Surrogate-model predictions

compound  theory  remark  work of separation [J/m²]
cubic LuIr<sub>2</sub>(111) on cubic C(110)  surrogate r2SCAN+rVV10  this method failed a lab check: work of separation  4.16
orthorhombic V<sub>6</sub>Si<sub>5</sub>(110) on hexagonal C(0001)  surrogate r2SCAN+rVV10  -  0.33